Neural-network predictions for known or invented materials (not first-principles results):

When the (061) surface plane of Si2Y in Cmcm is calculated with ML-r2SCAN, the ΔE_ads(OH) at the r²SCAN level is -1.49 eV.
We ran an ML model of the study of adsorption in HSE06+D4 (starting from r2SCAN's structures) on the (0001) surface plane of palmierite-type O8Sr3V2 and found that its H* adsorption energy ΔE_ads (hybrid DFT, HSE06+D4) is 0.63 eV.